A fitted model's guesses (not first-principles results):

[ML-r²SCAN] MgNi₃Au₂₀ [P4/mmm, No. 123]: hydrostatic bulk modulus = 153 GPa
[ML-r²SCAN] AuPdCuIn [F4̄3m, No. 216]: hydrostatic bulk modulus = 145 GPa
[ML-r²SCAN] Sr₄NiSb₈Pt₃Rh₄ [I4̄m2, No. 119]: hydrostatic bulk modulus = 94 GPa
[ML-r²SCAN+rVV10] C₁₈H₂₀O₈As₂Pb [C2, No. 5]: hydrostatic bulk modulus = 16 GPa